1. amorphous Ga73Si27 oxide: ML-r2SCAN+rVV10 (remark: a learned potential made the glass) volumetric mass density 4.23 g cm⁻³
2. amorphous (SiO$_{2}$)$_{0.795}$(La$_{2}$O$_{3}$)$_{0.12}$(Al$_{2}$O$_{3}$)$_{0.084}$: an ML model of a learned potential volumetric mass density 3.14 g cm⁻³
3. amorphous P$_{0.63}$W$_{0.19}$Zr$_{0.18}$O$_{0.907}$N$_{1.065}$: ML-r2SCAN meta-GGA (remark: a learned potential made the glass) low-frequency dielectric constant 11.6
4. Ru$_{3}$Be/amorphous HfSiO$_{4}$ gate stack: ML-r2SCAN meta-GGA (remark: a learned potential made the glass) work of separation with slabs frozen at the interface geometry 1.51 J/m^2
5. amorphous (In$_{2}$O$_{3}$)$_{0.242}$(ZnO)$_{0.447}$(SiO$_{2}$)$_{0.311}$: ML-r2SCAN meta-GGA (remark: a learned potential made the glass) low-frequency dielectric constant 11.7
6. Sr(001) on Ta2C(01−12) (anti-CdI2 structure): ML-r2SCAN+rVV10 (remark: this method failed a lab check) reversible work per unit area to separate the interface into two free surfaces 1.75 J/m^2
7. ordered Mg$_{0.5}$Hg$_{0.25}$Zn$_{0.25}$O [I$\bar{4}$2m], Zn$_\text{Mg}$ defect, at the defect's most favorable μ limit: ML-r2SCAN with HSE06 band edges (remark: further charges may be stable) formation energy for E$_{F}$ in the middle of the band gap -0.10 eV
8. BeCN$_{2}$ [P2$_{1}$/c], Cu$_\text{Be}$ defect, at the defect's most favorable μ limit: ML-r2SCAN with HSE06 band edges (remark: further charges may be stable) formation energy for E$_{F}$ in the middle of the band gap 1.43 eV
9. GaZr/amorphous ZrO$_{2}$ gate stack, with 4.5 O/nm² at the interface: ML-r2SCAN meta-GGA (remark: a learned potential made the glass) work of separation with slabs frozen at the interface geometry 3.73 J/m^2
10. Bi$_{2}$RuZr$_{6}$ [P$\bar{6}$2m]: ML-HSE06 hybrid DFT predicted band-gap energy 0.00 eV
11. ordered Ba$_{1.5}$Ca$_{1.5}$Te$_{2}$N [P$\bar{6}$2m]: ML-r2SCAN+rVV10 (remark: without LO-TO splitting) ω$_{max}$(Γ) 831 cm-1
12. Co$_{3}$La$_{4}$Ni$_{3}$O$_{14}$Pr [P6$_{3}$]: ML-r2SCAN+U ε$_{∞}$ 5.87